Machine-learning estimates, not calculations

At the surrogate r²SCAN+rVV10 level, hexagonal Zr₅Al₃C(10-11) on rhombohedral KSmS₂(10-14) (remark: this method failed a lab check: work of separation) shows an ideal work of separation (W_sep) of 1.4 J/m^2.
According to surrogate r²SCAN+rVV10, P-3m1 Ag2F(01-11) on Fm-3m TiN(100) has an ideal work of separation (W_sep) of 2 J/m^2.